Estimates, from a fitted model

Columns: ML-estimated bandgap [electron volts]; ML-estimated total thermal conductivity [W/m·K]; ML-estimated bulk modulus [GPa]; ML-estimated volume per atom [Å³]
thulium calcium potassium bromide (Tm<sub>0.02</sub>Ca<sub>0.98</sub>KBr<sub>3</sub>), 6.27, 0.9, 18.3, 33.4
Ag<sub>2</sub>BeSe<sub>5</sub>SnSr, 1.55, 0.43, 42.5, 24.3
KO<sub>9</sub>P<sub>3</sub>Sn, 4.82, 1.8, 29.9, 14.91
Gd(AgSe)₃, 1.15, 0.44, 55, 23.3
Rb4PtI6Br2, 1.35, 0.38, 11.8, 41.1
Sr<sub>0.4</sub>Ba<sub>1.6</sub>MgWO<sub>6</sub>, 3.49, 3.0, 131, 13.29
CaSnAs2 (I-42d), 0.89, 2.8, 43.6, 28.2
AsS<sub>4</sub>Sb, 1.97, 1.5, 20.1, 24.0